crystal  symmetry  system  method  remark  result
IrO2/CdSe(000-1)  -  -  ML-r2SCAN with HSE06 band edges  this method failed a lab check  barrier height ΦBn 0.54 eV
TiCu2Al/InAlAs2(001)  -  -  ML-r2SCAN with HSE06 band edges  this method failed a lab check  barrier height ΦBn 0.37 eV
AgGeUO6  C2/c  -  ML-r2SCAN and HSE06  -  total (electronic + ionic) dielectric constant 15.0
Sr3CuAg2Mo16  P2/c  -  ML-r²SCAN  -  intraband plasma frequency 3.17 eV
InGaAs2(100) [P-4m2] [zincblende (110)] covered by TlBiS2(10-14) [R-3m]  -  -  ML-r2SCAN+rVV10 with HSE06 band edges  -  valence-band offset (TlBiS2 minus InGaAs2) -0.30 eV
RbAgI3  C2/m  -  ML-r2SCAN+rVV10  -  effective mass of holes 0.67 m₀
iridium in platinum at 900 K  -  -  ML-r²SCAN  -  grain boundary segregation free energy 0.05 eV
Pt3Sc2Ga2  Ibam  (010) surface  ML-r²SCAN  -  surface energy γ 1.39 J m⁻²